ML-r2SCAN+rVV10 gives a neutral barium monovacancy in Ba2Cl4H3U (space group P4/nmm) (barium chemical potential at its upper limit) an E_form of 3.29 eV.
ML-r²SCAN predicts that a neutral potassium monovacancy in AgGdKO5Ta (space group P4/nmm) (potassium chemical potential at its upper limit) has an E_form of 3.21 eV.
ML-r2SCAN+U predicts that a neutral oxygen monovacancy in Ba2Cu2La2NiO15Ti3 (space group Pma2) (oxygen chemical potential at its upper limit) has an E_form of 0.45 eV.
ML-r²SCAN predicts that a neutral S vacancy in K8Cu2As2P2S3 (space group Pbcn) (S-rich) has an E_form of 4.55 eV.
ML-r2SCAN+rVV10 gives a neutral nitrogen monovacancy in In2N3Y (space group Imm2) (nitrogen chemical potential at its upper limit) an E_form of 1.03 eV.
ML-r²SCAN predicts that a neutral manganese monovacancy in InMn7N2 (space group P4/mmm) (manganese chemical potential at its upper limit) has an E_form of 0.86 eV.
ML-r2SCAN+rVV10 predicts that a neutral oxygen monovacancy in lead dioxide (PbO2) (space group I4/mcm) (oxygen chemical potential at its upper limit) has an E_form of 0.69 eV.
ML-r2SCAN+rVV10 predicts that a neutral tellurium monovacancy in Bi4Cs5LaTe10 (space group C2/m) (tellurium chemical potential at its upper limit) has an E_form of 2.35 eV.